# Predictions of a model fitted to DFT for known or invented materials (not calculations)

[ML-DFT (r2SCAN)] Ru₁₀Se₇Si₂ in Fmm2: ΔHf = -0.29 eV per atom